ML-r2SCAN gives Er2Mg3Ga5 (P-4m2) a bulk over shear modulus of 1.65. ML-r2SCAN gives As<sub>2</sub>Ba<sub>2</sub>O<sub>7</sub> (C2/m) a bulk over shear modulus of 3.10. ML-r2SCAN gives Y16Al24Si7B (Amm2) a bulk over shear modulus of 1.36. ML-r2SCAN predicts that Al<sub>6</sub>Fe<sub>6</sub>SiZn (R-3m) has a bulk over shear modulus of 1.57. ML-r2SCAN+rVV10 gives O<sub>21</sub>Si<sub>3</sub>W<sub>5</sub> (I4/mmm) a bulk over shear modulus of 1.81. ML-r2SCAN predicts that CaGa<sub>4</sub>La<sub>2</sub>Zn<sub>3</sub> (P-4m2) has a bulk over shear modulus of 1.59. ML-r2SCAN gives Al<sub>10</sub>Ta (Fd-3m) a bulk over shear modulus of 2.18. ML-r2SCAN gives Au<sub>3</sub>Cu<sub>4</sub>Ru<sub>4</sub>ScZn<sub>4</sub> (Pmmm) a bulk over shear modulus of 2.82. ML-r2SCAN+rVV10 gives CuSe<sub>2</sub>Ta (Pnnm) a bulk over shear modulus of 1.98. ML-r2SCAN+rVV10 predicts that Ca4AsP (P4/mmm) has a bulk over shear modulus of 1.65. ML-r2SCAN gives V2C (I4/mcm) a bulk over shear modulus of 1.86. ML-r2SCAN predicts that Al<sub>4</sub>BaIr (P2/m) has a bulk over shear modulus of 1.41. ML-r2SCAN gives LaPt2GaSi (P4/nmm) a bulk over shear modulus of 3.98. ML-r2SCAN gives LiNb<sub>2</sub>Ta (Cmme) a bulk over shear modulus of 3.11. ML-r2SCAN+rVV10 gives Mo<sub>2</sub>S<sub>3</sub>Te (P-6m2) a bulk over shear modulus of 1.48. ML-r2SCAN+rVV10 predicts that BaNaCuTe3 (R-3) has a bulk over shear modulus of 2.73. ML-r2SCAN predicts that BIn<sub>6</sub>Ti<sub>10</sub> (P-31m) has a bulk over shear modulus of 1.72. ML-r2SCAN predicts that Hf3Nb6Al2B20 (I4mm) has a bulk over shear modulus of 1.35. ML-r2SCAN gives Sc3IrO6 (R-3) a bulk over shear modulus of 2.89. ML-r2SCAN predicts that Ir<sub>3</sub>La<sub>2</sub>RhSn<sub>4</sub> (P-4m2) has a bulk over shear modulus of 3.89. ML-r2SCAN gives Ge<sub>3</sub>Rh<sub>6</sub>Sr<sub>2</sub> (P-62m) a bulk over shear modulus of 2.43. ML-r2SCAN predicts that Ga<sub>3</sub>Tb (Pm-3m) has a bulk over shear modulus of 1.72. ML-r2SCAN predicts that Al<sub>2</sub>Cu<sub>3</sub>Hg (P4/mmm) has a bulk over shear modulus of 3.17. ML-r2SCAN predicts that CoTiY (P4/nmm) has a bulk over shear modulus of 4.40. ML-r2SCAN predicts that YTiNb4 (Ibam) has a bulk over shear modulus of 3.85. ML-r2SCAN+rVV10 gives Ba<sub>2</sub>HfSe<sub>4</sub> (Pbam) a bulk over shear modulus of 2.17. ML-r2SCAN gives YZn<sub>4</sub>Zr<sub>3</sub> (R-3m) a bulk over shear modulus of 2.27. ML-r2SCAN gives Al<sub>2</sub>Ga<sub>2</sub>SiSnTc<sub>2</sub> (P1) a bulk over shear modulus of 1.75. ML-r2SCAN+rVV10 gives Cd<sub>2</sub>P<sub>7</sub>Pd<sub>6</sub>Te<sub>6</sub> (Pmc2<sub>1</sub>) a bulk over shear modulus of 2.88. ML-r2SCAN predicts that Y3Hf3Cu2Zn (P-62m) has a bulk over shear modulus of 2.39. ML-r2SCAN+rVV10 predicts that Ag<sub>2</sub>GeLi<sub>2</sub>O<sub>4</sub> (Fddd) has a bulk over shear modulus of 2.88. ML-r2SCAN+rVV10 predicts that Mg4Pd5Sb4 (P-43m) has a bulk over shear modulus of 2.96.